# Predictions of a model fitted to DFT for possibly hypothetical materials

[ML-r²SCAN+rVV10] 1L-HfSe2/VN(100) interface: work of separation without relaxation = 0.64 J/m2
[ML-r2SCAN] a-SiO2/(Nd,Ac)Ox/a-HfO2 (Nd:Ac = 75:25 in the interlayer) (remark: a learned potential made the glass; this method failed a lab check; the HfO2 is largely crystalline): Vth change = -0.590 V
[ML-r2SCAN] tetragonal Mg4InBi (P4/mmm): bulk modulus = 40.3 GPa
[ML-HSE06] orthorhombic AgMg2AlTeSe3 (Pmn2_1): predicted energy gap = 2.76 eV
[ML-r2SCAN] amorphous SiO2/HfO2 with an oxide layer of 50% La and 50% Ta, at 3.6×10¹⁴ cations/cm² (remark: a learned potential made the glass; this method failed a lab check; the HfO2 is largely crystalline): Vth change = -0.363 V
[ML-r²SCAN+rVV10 with HSE06 band edges] PrOI(001) on top of hexagonal ZnS(10-10) [4H polytype] (remark: 4f levels left out): valence band step from ZnS to PrOI = -0.31 eV
[ML-r2SCAN] monoclinic AuAlCrO6 (P2/c): predicted energy gap = 1.02 eV
[ML-HSE06] orthorhombic RbPtUS3 (Cmcm): predicted energy gap = 0.20 eV
[ML-HSE06+SOC] GaAs0.875P0.125/In0.9375Al0.0625P on ZnSe(001) (remark: this method failed a lab check): conduction band step from GaAs0.875P0.125 to In0.9375Al0.0625P = -0.12 eV
[ML-r²SCAN+rVV10] Sn0.5In0.26Zn0.24O1.63 glass (remark: a learned potential made the glass): density ρ = 6.52 g/cm^3
[ML-r2SCAN] tetragonal TlTaO3 (P4_12_12), for T = 300 K: kL (no isotope scattering) = 1.70 W/mK
[ML-r2SCAN] cubic CsRb2AlH6 (Fm-3m): electron band mass = 0.41 m_e